crystal; space group; functional; splitting between the top valence band and the next same-spin band [eV]
C16H20FeMo6N6O22; P-1, No. 2; ML-r2SCAN+rVV10; 1.30